Please note that all values here are machine-learned estimates of the indicated method's results, not actual calculations or measurements. Some random noise has been added.

ML-r2SCAN+rVV10 puts the relaxed separation work (lower of the values for leaving the impurity on the film or on the substrate) for the interface between Sr(111) and W-terminated WC(0001) (tungsten carbide type) containing nitrogen at a coverage of 1.71 ML (remark: this method has passed no lab check, and failed one on pairs that react) at 3.00 J/m^2.
For the pair binding energy for neutral pair from neutral constituents (positive if bound) for a Se dopant on an O site complexed with the vanadium interstitial in cubic Sc2O3 (Ia-3), the ML-HSE06 value is 0.0 eV.
At the ML-HSE06 level, the E_bind (neutral defects, positive if bound) for Al on Ga's site next to Sb on O's site in β-Ga2O3 (C2/m) is -0.87 eV.
ML-r2SCAN bulk-to-interface segregation energy for the H_i defect located at the Si(111)/W boundary (remark: an idealized interface): -1.01 eV.
